In place of calculations or measurements, all entries below give a machine-learned model's estimate of what the named method would yield. Some random noise has been added.

The ML-predicted r2SCAN number for the segregation energy (energy change on moving the dopant from inside the semiconductor to its most stable interface site) of the Zr_i defect at the interface of ZrGe (FeB type) on SiGe(110) (remark: an idealized interface) is -1.5 eV.
ML-predicted r2SCAN interface segregation energy (lowest-energy interface site minus semiconductor bulk site) for an interstitial Fe atom at the interface that Si(001) forms with Rh2Sb (remark: an idealized interface): about -1.6 eV.
The ML-predicted r2SCAN value of the solute segregation energy (energy with the dopant at its preferred interface site less that with it in the semiconductor) for Se on the Ge sublattice located at the Ge(001)/Hf5Si3 (Mn5Si3 type) boundary (remark: an idealized interface) is about -3.4 eV.
For B on the Si sublattice at the Si(001) face beneath a layer of Zr5Ge3 (remark: an idealized interface), the interface segregation energy (referenced to the dopant inside the semiconductor, negative if the best interface site attracts it) expected from ML-predicted r2SCAN is -1.6 eV.
Note that the ML-predicted r2SCAN dopant segregation energy (positive if the dopant prefers the semiconductor interior to every interface site) for Ga occupying one Si site at the boundary between Si(001) and a film of YCu5 (remark: an idealized interface) is -0.99 eV.
Estimated interface segregation energy (lowest-energy interface site minus semiconductor bulk site) for C on a host lattice site sitting between the ErSi (CrB type) film and the Ge(001) surface (remark: an idealized interface) (ML-predicted r2SCAN): -0.7 eV.
The bulk-to-interface transfer energy (dopant energy at the best interface site minus that in the semiconductor) obtained with ML-predicted r2SCAN for Al at an interstitial site at the interface of amorphous SiO1.22N0.52 on Si(001) (remark: an idealized interface; a learned potential made the glass) is about -1.81 eV.
For the segregation energy for the Pt interstitial at an interface site in the amorphous SrO/SiGe(001) stack (remark: an idealized interface; a learned potential made the glass), the ML-predicted r2SCAN value is about -1.8 eV.
For interstitial Ta at the buried interface of Sr-covered SiGe(001) (remark: an idealized interface), the ML-predicted r2SCAN interfacial dopant segregation energy is -1.6 eV.
The value we adopt for the ML-predicted r2SCAN best-site segregation energy of one F atom in an interstitial position at the interface of Si(001) with an overlayer of Na (bcc) (remark: an idealized interface) is -3.7 eV.
If ML-predicted r2SCAN is used for the Nb interstitial sitting between the Au (fcc) film and the Si(001) surface (remark: an idealized interface), the resulting segregation energy (negative when the best interface site is more stable than a site inside the semiconductor) is -1.66 eV.
ML-predicted r2SCAN puts the bulk-to-interface transfer energy (dopant energy at the best interface site minus that in the semiconductor) for an interstitial Sc atom placed at the amorphous Y2Zr2O7-on-Si3Ge(001) interface (remark: an idealized interface; a learned potential made the glass) at -3.3 eV.
Applied to the HfSi/SiGe(110) interface with a single Hf interstitial (remark: an idealized interface), ML-predicted r2SCAN gives the segregation energy (dopant energy at the best interface site minus that inside the semiconductor) as -2.1 eV.
ML-predicted r2SCAN predicts the segregation energy (dopant energy at the best interface site minus that inside the semiconductor) for NbCr2 (relaxed from COD 1524739) on Si(111) with interstitial vanadium at the interface (remark: an idealized interface) to be -3.0 eV.
The ML-predicted r2SCAN value of the segregation energy per dopant atom for Pt2Ga3 (relaxed from COD 7221119) on Si(111) with a single Cu interstitial at the interface (remark: an idealized interface) is -1.73 eV.
